Estimated by a model fitted to DFT

LaRu2(110)/Ti3B4(001) interface; ML-predicted r2SCAN+rVV10; separation work: 3.97 J/m^2
V3Sn(110)/NiSi3P4(102) interface; ML-predicted r2SCAN+rVV10 (remark: this method failed a lab check: work of separation); separation work: 4.66 J/m^2
MgPd(111)/ZrTe2(0001) interface; ML-predicted r2SCAN+rVV10; separation work: 1.17 J/m^2
SiO2(001) [P41212]/MgTe2(100) interface; ML-predicted r2SCAN+rVV10; separation work: 1.66 J/m^2
Pd2Ge(10-10)/TiAl3(001) interface; ML-predicted r2SCAN+rVV10; separation work: 3.44 J/m^2
film of Na(110) on TiC(001) (rock salt structure); ML-predicted r2SCAN+rVV10 (remark: this method has passed no lab check, and failed one on pairs that react); ideal work of separation (W_sep): 0.93 J/m^2
YH2(111)/Cr3Si(111) interface; ML-predicted r2SCAN+rVV10; separation work: 3.18 J/m^2
film of Sb(0001) on ZnO(11−20) (wurtzite structure); ML-predicted r2SCAN+rVV10 (remark: this method failed a lab check: a work of adhesion's change between two substrates); ideal work of separation (W_sep): 0.55 J/m^2
CuAl(11-2)/SrZn2As2(10-11) interface; ML-predicted r2SCAN+rVV10 (remark: this method failed a lab check: work of separation); separation work: 1.33 J/m^2
P-6m2 WC(10-10) on P42/n Ag4SiO4(111); ML-predicted r2SCAN+rVV10 (remark: this method failed a lab check: work of separation); separation work: 1.48 J/m^2
Zr3AlN(021)/Ho(10-11) interface; ML-predicted r2SCAN+rVV10; separation work: 3.09 J/m^2
P21/m HfTe3(001) on Pm-3m Ti3AlN(100); ML-predicted r2SCAN+rVV10; separation work: 1.5 J/m^2